Values estimated by a neural network for real and hypothetical materials (not simulated directly):

In0.375Ga0.625As0.75P0.25/Al0.3125Ga0.6875As on InP(001) by ML-HSE06 + spin-orbit coupling (remark: this method failed a lab check) → valence-band edge of In₀.₃₇₅Ga₀.₆₂₅As₀.₇₅P₀.₂₅ above that of Al₀.₃₁₂₅Ga₀.₆₈₇₅As 0.0 eV
Ge/Al0.1875Ga0.8125As0.1875P0.8125 on In0.375Al0.625P(001) by ML-HSE06 + spin-orbit coupling (remark: this method failed a lab check) → valence-band edge of Ge above that of Al₀.₁₈₇₅Ga₀.₈₁₂₅As₀.₁₈₇₅P₀.₈₁₂₅ 1.0 eV
AlAs₀.₈₁₂₅P₀.₁₈₇₅/GaAs₀.₇₅Sb₀.₂₅ heterostructure on a (001) GaP substrate by ML-HSE06 + spin-orbit coupling (remark: this method failed a lab check) → valence-band edge of AlAs₀.₈₁₂₅P₀.₁₈₇₅ above that of GaAs₀.₇₅Sb₀.₂₅ -1.2 eV
Hg₀.₂₅Zn₀.₄₃₇₅Cd₀.₃₁₂₅Se/Zn₀.₅₆₂₅Mg₀.₄₃₇₅S₀.₃₁₂₅Se₀.₅Te₀.₁₈₇₅ heterostructure on a (001) Zn₀.₇₅Cd₀.₂₅Se substrate by ML-HSE06 + spin-orbit coupling (remark: this method failed a lab check) → valence-band edge of Hg₀.₂₅Zn₀.₄₃₇₅Cd₀.₃₁₂₅Se above that of Zn₀.₅₆₂₅Mg₀.₄₃₇₅S₀.₃₁₂₅Se₀.₅Te₀.₁₈₇₅ 0.3 eV